Calculated results with some random noise added

monoclinic HfO2 [P21/c], nearest-neighbour pair of Lu on the Hf sublattice and a single W atom replacing Hf / approximate HSE06 / transition level above valence band (-1/-2): 5.04 eV
wurtzite GaN, C substituting for N and the Mg-on-Ga substitution on neighbouring sites / approximate HSE06 / -1/-2 charge-state transition energy above the VBM: 2.54 eV
α-Al2O3, complex of an Y_Al substitution and zirconium in place of one aluminum atom / approximate HSE06 / neutral complex dissociation energy: 0.02 eV
4H-SiC, substitutional Ge on the Si site directly beside a vacancy left by a missing C atom / approximate HSE06 / fixed-charge binding energy for Ge_Si(0) + v_C(-1) → Ge_Si–v_C(-1): 0.76 eV
monoclinic ZrO2 [P21/c], 1NN complex of substitutional Ca on the Zr site with Si substituting for Zr / approximate HSE06 / binding energy (positive if they attract) (Ca_Zr(-2) + Si_Zr(0) → Ca_Zr–Si_Zr(-2)): 0.6 eV
HfSiO4 [I41/amd], interstitially diffusing Mn in charge state 0, zircon-type, unpaired electrons: 3 / approximate r2SCAN / long-range migration barrier (along [0 0 1]): 0.05 eV
Ga2O3 [C2/m], interstitial Ni, q = +1, β-phase, unpaired electrons: 1 / approximate r2SCAN / rate-limiting migration barrier (along [0 1 0]): 0.15 eV
zinc-blende GaAs [F-43m], O_As substitution next to substitutional tellurium on the arsenic sublattice / approximate HSE06 (remark: the host may rearrange around O_As–Te_As(0); the host may rearrange around O_As(-1)) / binding energy (positive if they attract) (Fermi level at the conduction band's bottom): 1.12 eV
wurtzite AlN, Y substituting for Al / approximate HSE06 (remark: at or just beyond a band edge in HSE06) / ε(0/-1) referenced to the valence band edge: 6.05 eV
silicon, nearest-neighbour configuration of Bi on the Si sublattice and Bi on the Si sublattice / approximate HSE06 / location of ε(+2/+1) above the valence band edge: 0.61 eV
zinc-blende BN, Mg_B-Si_B complex / approximate HSE06 / binding energy in the neutral charge state: 5.5 eV
alpha-quartz SiO2 [P3221], N on O's site next to N on O's site / approximate HSE06 (remark: the host may rearrange around N_O–N_O(+3); N_O–N_O(+3) may not be converged; the host may rearrange around N_O–N_O(+2)) / thermodynamic +3/+2 level above the valence band: 0.46 eV
GeO2 [P3121], +1 state of vacancy-mediated F_O (V_O partner), α-quartz / approximate r2SCAN / diffusion barrier (in all three dimensions): 2.97 eV
bixbyite In2O3 [Ia-3], single O vacancy adjacent to C occupying one O site / approximate HSE06 / neutral complex dissociation energy: 2.07 eV